formula & space group & case & functional & result \\
\hline
Zn3Bi3P4Ru4 & #51 & - & ML-r²SCAN+rVV10 & formation energy -0.30 eV per atom \\
Fe & Im-3m & dilute S solute & ML-r2SCAN & heat of solution from its element 0.64 eV \\